Machine-learning estimates, not calculations

Within ML-hybrid DFT (HSE06), a nearest-neighbor P<sub>Hf</sub>–Si<sub>Hf</sub> pair in monoclinic HfO<sub>2</sub> (remark: shallow levels aren't counted) is found to have a (2+/+) defect level above the top of the valence band of 0.61 eV.